Estimated by a model fitted to DFT

Within ML-r2SCAN+rVV10, Fm-3m Co2FeAl(110) on P42/mnm GeO2(110) (remark: this method failed a lab check: work of separation) is found to have a work of separation of 1.63 J/m². a Tl(0001)/Si-terminated FeSi-structured CoSi(111) stack was studied in ML-r2SCAN+rVV10 (remark: this method has passed no lab check, and failed one on pairs that react), where its work of separation equals 1.75 J/m². the hexagonal CdSe(11-20)/ZrMo2O8(20-1) interface was studied in ML-r2SCAN+rVV10, where its work of separation equals 0.47 J/m². Within ML-r2SCAN+rVV10, the Co2FeAl(110)/SrTiN2(001) interface (remark: this method failed a lab check: work of separation) is found to have a work of separation of 1.06 J/m². Pm-3m YbIn(100) on P63/mmc NiAs(10-11) was studied in ML-r2SCAN+rVV10, where its work of separation equals 2.51 J/m². Within ML-r2SCAN+rVV10, the B13C2(0001)/CoSi2(111) interface is found to have a work of separation of 3.28 J/m². the hexagonal GaN(10-10)/BaCu2S2(100) interface was studied in ML-r2SCAN+rVV10, where its work of separation equals 1.55 J/m². Within ML-r2SCAN+rVV10, the TaO2(100)/Pd(110) interface is found to have a work of separation of 2.2 J/m².